ML estimates for known or invented materials:

Compound	Space group	Theory	Pressure derivative of the band gap [meV/GPa]
Pd3Ga6Cr3ZrO24	P-1	ML-r²SCAN	3
TiCs2Br4Cl2	C2/m	ML-r2SCAN+rVV10	-54
GaNa3P3S9N	P2_13	ML-r²SCAN	26
Ba2Hf3Te8	C2/m	ML-r2SCAN+rVV10	-58
AlAgGeSe4	I-4	ML-r²SCAN	14
Ba2Cu(VO4)2	P21/c	ML-r2SCAN+U	-6
AgCu3O2	Cmce	ML-r2SCAN+U	6
MoK3O3N	Pmn2_1	ML-r²SCAN	90
MnTeP2S8	Cc	ML-r2SCAN+U	-6
Fe2Na3Cl9	P2_1/c	ML-r2SCAN+U+rVV10	-47
LiCa2Si3O9H	P-1	ML-r²SCAN	55
C30H30B2S2O16	P-1	ML-r2SCAN+rVV10	-108
Mn4H8GeO6	P-1	ML-r2SCAN+rVV10	-3
NiCa3O4	Cmmm	ML-r²SCAN	4
BaYLiTeSe2	Cmcm	ML-r2SCAN+rVV10	-38
V4SnCoO12	C2	ML-r2SCAN+U	-6
Tl2GeS4	P2_1/m	ML-r2SCAN+rVV10	-144
YMg3P3	P63/mmc	ML-r2SCAN+rVV10	-34
H15Se9S2N9O	P2_1/c	ML-r2SCAN+rVV10	-74
SnCs4O4	P-1	ML-r²SCAN	129
HfWP3O12	R3c	ML-r2SCAN+U	20
AuRbSe2	P4/mbm	ML-r2SCAN+rVV10	-40
CoNi2NaO4	P2/m	ML-r2SCAN+U	1